Surrogate-model predictions

Formula  Symmetry  System  Method  Result
zinc-blende GaP  -  complex of substitutional Br on the P sublattice and substitutional Cd on the Ga sublattice  estimated HSE06  reaction energy gain for Br_P(+1) + Cd_Ga(-1) → Br_P–Cd_Ga(0) 0.7 eV
beta-Ga2O3  C2/m  interstitial N next to interstitial vanadium (V, which isn't a vacancy)  ML-HSE  binding energy for neutral pair from neutral constituents (energy cost of separating the pair) 2.52 eV